Estimates, from a fitted model

# ML-estimated thermal conductivity [W/(m K)]
Sr$_3$Al$_2$P$_4$ (strontium aluminum phosphide) = 2.4
MnSbSe$_3$ = 1.5
Ca$_4$B$_3$AlO$_{10}$ = 2.5
In$_2$Co$_3$Ge$_2$ (indium cobalt germanide) = 24
Hg$_{0.82}$Zn$_{0.18}$Te (mercury zinc telluride) = 1.0
KAg$_5$Te$_3$ (potassium silver telluride) (P4$_2$/mnm, #136) = 0.21
VAs$_{1.8}$N$_{0.2}$ = 4.2
K$_{0.97}$Cs$_{0.03}$Br (potassium cesium bromide) (Fm-3m, #225) = 2.9
NaErMnTeS$_2$ = 1.2
CsTl5Te3 (P42/mnm) = 0.37
TiTeF$_8$ = 1.1
Ca$_4$La$_3$GdO$_{10}$ (calcium lanthanum gadolinium oxide) = 1.4
Cs$_2$Sn$_{0.93}$Au$_{0.07}$I$_{5.93}$ (cesium tin gold iodide) = 0.38
NaInSnSe$_4$ (sodium indium tin selenide) = 1.1
Na$_2$YLuF$_8$ (sodium yttrium lutetium fluoride) = 3.4
K$_3$Ga$_2$As$_3$ (potassium gallium arsenide) (Cmce, #64) = 2.0